Crystal	Space group	Functional	Result
MgSi4C4O	P3m1	ML-r²SCAN	mh 1.06 m_e
NZP (NaZr2(PO4)3)	-	ML-r²SCAN	mh 2.41 m_e
La15NbVTc6O41	P-1	ML-r²SCAN	mh 13.3 m_e
Ba3InP3	Cmce	ML-r²SCAN+rVV10	mh 1.01 m_e
olivine NaYGeO4	-	ML-r²SCAN	mh 3.7 m_e
Ca5InS6	C2/m	ML-r²SCAN+rVV10	mh 7.5 m_e
C9H12BrNO3S	P-1	ML-r²SCAN+rVV10, averaged at 300 K	⟨mh*⟩ 9.2 m_e
HfTeSe4	C2/m	ML-r²SCAN+rVV10	mh 0.279 m_e
PtAu2F8	P-1	ML-r²SCAN+rVV10	mh 4.7 m_e
U4H4Se3SBr4	P4/m	ML-r²SCAN+rVV10	mh 15.9 m_e
Cu3Ga2(SO3)6	P21/c	ML-r²SCAN+U	mh 14.9 m_e
K3YU2Se6	C2/m	ML-r²SCAN+rVV10	mh 2.77 m_e
Cs2RbTaTe4	I-42m	ML-r²SCAN+rVV10	mh 1.07 m_e
C10H8F5O4Re	P-1	ML-r²SCAN, averaged at 300 K, over all directions	⟨mh*⟩ 22.8 m_e
Al2TlAgF8	P2/m	ML-r²SCAN	mh 9.6 m_e
Tl2CaNiF6	Fm-3m	ML-r²SCAN+U	mh 3.9 m_e
Cs2Tl4Sn2HgGeSe10	P-1	ML-r²SCAN+rVV10, averaged at 300 K	⟨mh*⟩ 1.57 m_e
Ba3Ra3P6N14	Pnnm	ML-r²SCAN	mh 1.81 m_e
GaH4Te	Amm2	ML-r²SCAN+rVV10	mh 1.06 m_e
Ge10H18BaS2O18	C2/m	ML-r²SCAN+rVV10	mh 4.2 m_e
Gd3OSF5	Pm	ML-r²SCAN	mh 2.26 m_e
Na2Sr4AgSn2AsS12	I-4	ML-r²SCAN+rVV10	mh 2.33 m_e
Na2MgMnO4	P2/m	ML-r²SCAN, averaged at 300 K, over all directions	⟨mh*⟩ 2.82 m_e
CsNa2SbS4	I-42m	ML-r²SCAN+rVV10	mh 2.84 m_e
Mn3C6N8S3	P-6	ML-r²SCAN+rVV10	mh 5.5 m_e
CuInIBr3	P1	ML-r²SCAN+rVV10	mh 3.5 m_e
In2AlI5	C2/m	ML-r²SCAN	mh 1.08 m_e
Ba6N3ClF2	P-3m1	ML-r²SCAN+rVV10	mh 3.4 m_e
PrVO4	Fddd	ML-r²SCAN	mh 3.9 m_e
TcHF6	Cmc2_1	ML-r²SCAN+rVV10	mh 22.8 m_e
Hg3SiS2F6	P-3m1	ML-r²SCAN+rVV10	mh 3.5 m_e
Na3Sn3ICl2F6	P21/m	ML-r²SCAN	mh 1.38 m_e